These calculated values have been blurred a little, so none is exact.

In approximate HSE06 with spin–orbit coupling, the n-SBH change associated with Se for Si in plane 1 (site 2, with 2 Mo and 3 Si as neighbours) at a contact of amorphous Mo0.33Si0.67 on Si, sample 1 is 0.08 eV.
Note on an interstitial O atom complexed with S at a substitutional site (O_{i}–S_{Si}) in Si (elemental silicon): binding energy of the complex (neutral pair from neutral constituents, energy cost of separating the pair) with approximate HSE06 is about 0.6 eV.
For the interface of Al0.9375Ga0.0625As0.4375Sb0.5625 with InGaAs (In fraction 0.9375) (substrate: InAs0.25P0.75(110)), the approximate HSE06 with spin–orbit coupling conduction band step from Al0.9375Ga0.0625As0.4375Sb0.5625 to In0.9375Ga0.0625As is about -1.16 eV.
Estimated ΔE_seg (bulk reference) for Al_Si in the film at the a-Ti0.62Si0.38/Si interface (sample 1, site 5, neighbors: 6 Ti, 2 Si) (approximate HSE06 with spin–orbit coupling): about -1.3 eV.
The approximate HSE06 functional places the E(+1/0) - E_VBM for Zn at the Sn position complexed with F at the O position (ZnSn–FO) in rutile tin(IV) oxide (P4_2/mnm, no. 136) at 0.32 eV.
The migration barrier along [0 0 1] for diffusion of interstitial Ni in SnO2 (tin(IV) oxide) (P4_2/mnm, no. 136, rutile, charge state +2, unpaired electrons: 2) (remark: By the program's test, r2SCAN's top is a crossing of two electronic states, and not a smooth saddle), according to approximate HSE06, is 0.87 eV.
In the approximate HSE06 with spin–orbit coupling description of the interface of Al0.125Ga0.875As0.375Sb0.625 with Al0.125Ga0.875As0.5625Sb0.4375 (substrate: InP(001)), the conduction band step from Al0.125Ga0.875As0.375Sb0.625 to Al0.125Ga0.875As0.5625Sb0.4375 is about -0.05 eV.
The value we adopt for the approximate r2SCAN lowest obtained energy ΔE_min at 4.74 Å defect spacing and charge -1, measured from the closest-pair configuration of Mg at the Hf position complexed with F at the O position (MgHf–FO) in HfZrO4 (hafnium zirconate) (Pc, no. 7, long-range-ordered alloy) is 0.67 eV.
With exchange and correlation described by approximate HSE06, the energy of segregation to the interface from within In0.5Ga0.5As for As- or P-site C at the In0.5Ga0.5As-on-InP(001) interface (1.43×10¹⁴/cm²) is about 0.12 eV.
The approximate r2SCAN result for the 3D migration energy barrier Em of Pd migration by the interstitial mechanism in BN (F-43m, zinc-blende, charge +2, unpaired electrons: 2) (remark: If the spin changes on the way, to 0 unpaired electrons, the barrier in r2SCAN could be as low as 2.29 eV; In HSE06 the form with 0 unpaired electrons is 0.10 eV lower, and its own barrier is 2.36 eV) is 2.86 eV.
Turning to a Rh3Cr gate on Al2O3 (remark: a learned potential made the glass), the approximate r2SCAN work of adhesion Wad for rigid separation amounts to 1.24 J m⁻².
Approximate HSE06 predicts the E(+1/0) - E_VBM for Te on Si's site next to Te on Si's site in diamond cubic Si (Fd-3m) to be about 0.97 eV.
Checked the approximate HSE06 binding energy of the complex (p-type limit, EF = Ev, energy cost of separating the pair) for In at the Cd position complexed with As at the Te position (InCd–AsTe) in CdTe (cadmium(II) telluride) (remark: the host may rearrange around As_Te(+1)) and got 0.31 eV.
